Estimates, from a fitted model

ML-estimated bandgap [eV]:
BiCuOS₀.₁Se₀.₉: 0.82
CaFe₂S₄: 0.86
Rb₂MgGe₃Se₈ (space group P2₁2₁2₁): 2.15
CsRb(PS₄)₂: 3.01
Ta₂Ga₂O₇F₂: 4.45
Al₀.₄Ga₀.₆As: 1.94
In₂B₄O₉: 4.89
HoV₂BiO₈: 2.64
Cs6PSe5Cl: 2.57
KV2BiS6 (space group P21): 0.92
In₃.₆Sn₀.₄Te₃ (space group Pnnm): 0.56
CoV₂BiO₈ (space group I4₁/amd): 1.46
CsPbBr₂.₆Cl₀.₄: 2.42
Dy3B(SO)3: 2.61
Eu₀.₉₄Ag₀.₀₆Se: 2.03
Ba₂Ca₀.₈Zn₀.₂Se₃: 3.04
Sb₀.₁Bi₀.₉SI: 1.60
Sr0.02Ca0.98O: 6.87
Zn₀.₃Ga₀.₇P₀.₆S₀.₄: 2.39
NdO₂.₂₉₁Cl₀.₆₀₉ (space group Fm3̄m): 4.27
Mg₀.₀₁Zn₀.₉₉Te: 2.30
KHgOH: 2.80
SeO: 3.07
Cd0.6Pb0.4I2: 2.78